# Surrogate-model predictions for possibly hypothetical materials (not first-principles results)

| Formula | Space group | System | Functional | Remark | Result |
|---|---|---|---|---|---|
| Sc3Co8Cu | #160 | - | ML-r2SCAN | - | resistivity–mean free path product along the worst axis 15.8 ×10⁻¹⁶ Ω m² |
| BaMn(PO4)2 | C2/m | - | ML-r2SCAN+U | - | spacing between the uppermost valence band and the next one of like spin 0.091 eV |
| Mg2Ge(110) [Fm-3m]/SnO2(101) [P42/mnm] | - | - | ML-r2SCAN+rVV10 with HSE06 band edges | - | conduction band offset Ec(Mg2Ge) − Ec(SnO2) 0.74 eV |
| Ta2CuO4Se2 | C2/m | - | ML-r2SCAN+rVV10 | - | saturation magnetization 0.008 T |
| Zr6RhZn5 | #65 | - | ML-r2SCAN | - | average volume per atom 18.2 Å³/atom |
| BaY2Si2O7F2 | #2 | Ge dopant on an Y site (Ge(Y)), in the growth that favours it most | ML-r2SCAN with HSE06 band edges | further charges may be stable | formation energy in the +2 charge state with the Fermi level at the valence band maximum -0.89 eV |
| Sr2FeC | #62 | - | ML-r2SCAN | - | N(EF) 0.382 per eV per atom |
| calcium hydride | #62 | - | ML-r2SCAN shifted to the HSE06 gap | - | estimated offset of the absorption onset above the band gap 0.580 eV |
| niobium pentachloride | #12 | - | ML-r2SCAN+rVV10 | - | cohesive energy Ec including the spin-orbit interaction 3.74 eV atom⁻¹ |
| TiV2Ge6 | C222 | - | ML-r2SCAN | - | interband ε2 at 2 eV 28.6 |
| Sc2NiSi3 | Fmmm | - | ML-r2SCAN | - | crystal binding energy relative to isolated atoms 5.22 eV atom⁻¹ |
| BaY6Pu3B6O24F2 | #156 | - | ML-r2SCAN | - | elastic constant C44 53.5 GPa |
| Mn4OBr6 | P42/nmc | - | ML-HSE06 | - | E(lowest non-FM order) − E(FM) -39 meV per magnetic atom |
| Mn4Rh2GaGe | #107 | - | ML-r2SCAN | - | absolute value of the spin polarization at EF 1.0 % |
| GeSiAs3 | #62 | - | ML-r2SCAN | - | interband ε2 at 1 eV 5.8 |
| CsBa12NpZnSe9S6 | #129 | at 300 K | ML-r2SCAN+rVV10 | - | phonon frequency below which 90% of the heat is carried 85 1/cm |